* BNO4 in P2_1: ML-r2SCAN and r2SCAN+rVV10 electronic permittivity 2.40
* C12H20MgN2 in P-1: ML-r²SCAN electronic permittivity by r2SCAN 2.69
* TlAcF6 in R-3: ML-r²SCAN electronic permittivity by r2SCAN 2.54
* CdInAsS in Pmn2_1: ML-r²SCAN electronic permittivity by r2SCAN 8.5
* GaZnLaO4 in P4122: ML-r²SCAN electronic permittivity 4.20
* FrAs4O6 in P2_1/m: ML-HSE06 electronic permittivity 3.24
* GeSb2O7 in Pnma: ML-r²SCAN electronic permittivity 4.04
* NaTlSiF6 in P312: ML-r²SCAN electronic permittivity by r2SCAN 2.17
* K2Zn3F8 in C2/m: ML-HSE06 electronic permittivity 1.97
* BaZnZr2O6 in Pmc2_1: ML-HSE06 electronic permittivity 4.22
* LiMnVO4 in Pnma: ML-r2SCAN+U and HSE06 electronic permittivity 4.02
* Bi14Te13S8 in R-3: ML-r²SCAN electronic permittivity by r2SCAN 18.5
* Co2CuFeO3Se in P4/nmm: ML-HSE06 electronic permittivity 7.25
* Ca3Ge2P4 in P21/c: ML-r²SCAN electronic permittivity 9.2
* Be5Cd3Hg2S10 in R32: ML-HSE06 electronic permittivity 5.40
* CeAg2Hg2PO4F9 in P-1: ML-HSE06 electronic permittivity 3.28